Machine-learning estimates, not calculations

A Nb-for-W substitution next to a Br-for-S substitution in 2H-WS₂ was studied in estimated HSE06 hybrid DFT, where its binding energy (positive if they attract) (between neutral defects) equals 2.14 eV.